Machine-learning estimates, not calculations

Within ML-HSE06, Te at a Ge site paired with a Mn interstitial in diamond-cubic Ge (remark: shallow levels aren't counted) is found to have a +3/+2 charge-state transition energy above the VBM of 0.1 eV. A Li atom occupying an Al site beside B substituting for Al in corundum (Al2O3) was studied in ML-predicted HSE06 (remark: shallow levels aren't counted), where its transition level for +2/+1 relative to the VBM equals 0.46 eV. Within surrogate HSE06, the In_Zr-Si_Zr pair in monoclinic ZrO2 (remark: shallow levels aren't counted) is found to have a +1/0 charge-state transition energy above the VBM of 0.58 eV. Within ML-predicted HSE06, an Au atom occupying a Ge site next to P substituting for Si in SiGe, ordered as zinc blende (the real alloy is random) (remark: shallow levels aren't counted) is found to have a E(-1/-2) − E_VBM of 1.08 eV. Within ML-estimated HSE06, one Hf atom in place of a host Ga atom and Sn occupying one Ga site side by side in zinc-blende GaAs (remark: shallow levels aren't counted) is found to have a E(+2/0) − E_VBM of 1.34 eV. The F interstitial as a nearest neighbour of a single Ca atom replacing B in zinc-blende BAs was studied in ML-estimated HSE06 (remark: shallow levels aren't counted), where its +1/0 level, VBM-referenced equals 0.2 eV. Within ML-estimated HSE06, an Al_Sn substitution next to substitutional Be on the Sn sublattice in tetragonal SnO (remark: shallow levels aren't counted) is found to have a +1/0 level, VBM-referenced of 0.24 eV. Ag on Zr's site next to Li on Zr's site in zircon-type ZrSiO4 was studied in ML-HSE06 (remark: shallow levels aren't counted), where its transition level above valence band (-2/-3) equals 1.98 eV. Within ML-HSE06, a complex of one Cl atom in an interstitial position and the Co interstitial at nearest-neighbour separation in anatase TiO2 (remark: shallow levels aren't counted) is found to have a (+3/+2) level measured from the valence band maximum of 2.47 eV. The N-on-O substitution as a nearest neighbour of Te on the O sublattice in rutile GeO2 was studied in ML-predicted HSE06 (remark: shallow levels aren't counted), where its +2/+1 charge-state transition energy above the VBM equals 1.23 eV. An interstitial O atom and the Be-on-Y substitution side by side in cubic Y2O3 was studied in estimated HSE06 (remark: shallow levels aren't counted), where its location of ε(+2/+1) above the valence band edge equals 0.73 eV. I on Te's site next to interstitial H in zinc-blende CdTe (F-43m) was studied in surrogate HSE06 (remark: shallow levels aren't counted), where its location of ε(+2/0) above the valence band edge equals 0.89 eV.